ML estimates for materials that may not exist (not first-principles results)

According to ML-HSE06 with spin–orbit coupling, ZnSe1−xTex (x = 0.5625)/MgSe1−xTex (x = 0.1875), coherently strained to (001)-oriented InAs has an estimated first layer's gap of 1.59 eV.

At the ML-r²SCAN+rVV10 with HSE06 band edges level, P-4m2 AlInAs2(100) [zincblende (110)] on Pnma La2TiO5(100) shows a conduction offset (film less substrate) of -0.66 eV.

According to ML-r2SCAN meta-GGA, copper arsenide (CuAs5) (#11) (absolute temperature 300 K) has a frequency below which heat is carried (50%) of 38.1 cm-1.

According to ML-r2SCAN meta-GGA, ZrSc3Fe5Ni3Ag4 (R-3m) has a Debye temperature of 319 K.